ML estimates for real and hypothetical materials (not calculations)

With ML-r2SCAN+rVV10, we obtain for ML MoTe2 contacted by Ag (100) a unrelaxed work of separation of 0.8 J/m².

With ML-r2SCAN, quasi-harmonic to first order, we obtain for BiSbAs (space group No. 12) a mean linear thermal expansion at 300 K by r2SCAN of 12 10⁻⁶/K.

Calculations on RbKLiH3 (space group No. 11) with ML-r2SCAN yield an electron effective mass of 0.7 m_e.

Calculations on a RuAl (110) coating on Ti-terminated Ti5Si3 (10−11) (Mn5Si3 structure) with ML-r2SCAN+rVV10 (remark: this method failed a lab check) yield a work of separation of 4.0 J/m².

Calculations on the CdSe1−xTex (x = 0.6875)/Zn0.25Cd0.75Se0.875Te0.125 heterojunction, coherently strained to (001)-oriented ZnTe with ML-HSE06+SOC (remark: this method failed a lab check) yield a hole barrier from the first layer into the second of 0.6 eV.

Calculations on Ni3Bi8Ir (space group No. 136) with ML-r2SCAN+rVV10 yield a plasma frequency of 3.7 eV.

With ML-r2SCAN+rVV10, we obtain for melt-quenched amorphous lead zinc tin oxide (Zn/(Pb+Zn+Sn) = 0.33, Sn/(Pb+Zn+Sn) = 0.3) (remark: a learned potential made the glass) a density of 7.1 g/cm³.

Calculations on Sr6Sb3As (space group P21/c) with ML-HSE06 yield an estimated band gap of 1.3 eV.

Calculations on the (104) surface plane of BaCuO2(O2) (space group No. 2) (from the bulk band edges) with ML-HSE06 yield an ionization potential of 6.0 eV.

With ML-r2SCAN+rVV10, we obtain for Ag2BaSe3 (space group No. 9) an estimated band gap of 0.0 eV.

Calculations on Rb2RaNb2O7 (space group I4/mmm) with ML-HSE06 yield an estimated band gap of 3.0 eV.

Calculations on Ba4AgPtO2 (space group No. 193) with ML-optB86b-vdW yield an estimated band gap of 0.0 eV.

With ML-HSE06, we obtain for melt-quenched amorphous GaAlON (28 at.% Ga, 13.2 at.% Al, 52.9 at.% O and 5.9 at.% N) (remark: a learned potential made the glass) an estimated gap with tail states of 3.8 eV.

With ML-r2SCAN, we obtain for Mg2Zr3O8 (space group No. 12) an electronic permittivity of 3.8.

With ML-r2SCAN+rVV10 with HSE06 band edges, we obtain for Ta2C (0001)/TlBiTe2 (10-14) (remark: this method failed a lab check) an electron barrier of -0.3 eV.

Calculations on Ni2Mn2Cr2O9 (space group No. 165) with ML-r2SCAN+U yield a formation energy of -1.9 eV/atom.

With ML-r2SCAN+rVV10, we obtain for melt-quenched amorphous Se-Ge-Si (38 at.% Ge and 8 at.% Si, balance Se) (remark: a learned potential made the glass) a density of 4.4 g/cm³.

Calculations on Mg0.8Tl0.2O0.94N0.1 on an InAs substrate with ML-r2SCAN with hybrid band edges (remark: a learned potential made the glass; this method failed a lab check) yield an electron barrier of 1.9 eV.

Calculations on NiPd4 (space group No. 87) with ML-r2SCAN yield a bulk modulus of 182 GPa.

With ML-r2SCAN, we obtain for Np14WRh (space group No. 65) a plasma frequency of 2.3 eV.

Calculations on LiCoTiF7 (space group No. 9) with ML-r2SCAN+U yield a shear modulus of 28 GPa.

Calculations on the (100) surface of La6CAs2 (space group P21/c) with ML-r2SCAN yield a work function of 2.5 eV.

With ML-r2SCAN+rVV10 with HSE06 band edges, we obtain for I4/mmm Na2HgO2(110) on R-3m KPrTe2(10-14), fit 2 (remark: 4f levels left out) a valence offset (film less substrate) of -2.3 eV.

Calculations on La2YGa (space group No. 63) with ML-r2SCAN yield an estimated band gap of 0.0 eV.

Calculations on CdGa2Te4 (cadmium gallium telluride) (space group No. 82) with ML-HSE06 yield a hole mass of 0.5 m_e.

Calculations on the Cs2O (0001)/CaF2 (111) heterojunction with ML-r2SCAN+rVV10 with HSE06 band edges yield a valence offset (film less substrate) of 7.0 eV.

Calculations on Si on V's site in V2O3(SeO3)2 (space group P21/c) (in the growth that favours it most) with ML-r2SCAN+rVV10 with HSE06 band edges (remark: further charges may be stable) yield a formation energy with Fermi level in mid gap of 2.3 eV.

Calculations on the (100) surface plane of MgRh(HPO4)(PO4)·2H2O (space group No. 4) with ML-r2SCAN yield an ionization potential of 6.1 eV.

With ML-r2SCAN with HSE06 band edges, we obtain for Co on the Si site in Al2Si2O7 (space group No. 15) (in the growth that favours it most) (remark: further charges may be stable) a formation energy with Fermi level in mid gap of 1.7 eV.

With ML-r2SCAN+rVV10 with HSE06 band edges, we obtain for Pm-3m RbAu(110) on P-1 HfZrO4(001) [baddeleyite (001)] a valence offset (film less substrate) of 3.2 eV.

Calculations on Fm-3m YSb(100) on Cmc21 Bi2SiO5(100) with ML-r2SCAN+rVV10 with HSE06 band edges (remark: this method failed a lab check) yield an electron barrier of 0.8 eV.

Calculations on the (100) surface plane of Mn2Ge (space group No. 57) with ML-r2SCAN+rVV10 yield a work function of 4.2 eV.